Task: estimate the ML-r²SCAN result for Cu2CaAl [Pbcn].
Answer: phonon-limited resistivity at 300 K 19.3 μΩ cm

Q: What does ML-PBEsol + SOC give for Fe2SnP [Pmmn]?
A: The phonon-limited resistivity at 300 K is 46 μΩ cm.

Q: What does ML-r²SCAN give for Y3BaSe2 [Immm]?
A: The phonon-limited resistivity at 300 K is 81 μΩ cm.

Q: What does ML-r²SCAN give for Ta4Al12V6Ga15Pt8 [Ima2]?
A: The phonon-limited resistivity at 300 K is 77 μΩ cm.

Q: What does ML-r²SCAN give for AlHf4N3 [P63/mmc]?
A: The phonon-limited resistivity at 300 K is 44.8 μΩ cm.

Q: What does ML-r²SCAN give for Zr3ZnCu2Ir6 [R-3m]?
A: The phonon-limited resistivity at 300 K is 61 μΩ cm.

Task: estimate the ML-GGA-PBEsol result for ScGe2 [Fd-3m].
Answer: phonon-limited resistivity at 300 K 26.5 μΩ cm

Task: estimate the ML-r²SCAN result for Ti3BiSe2S2 [P-3m1].
Answer: phonon-limited resistivity at 300 K 91 μΩ cm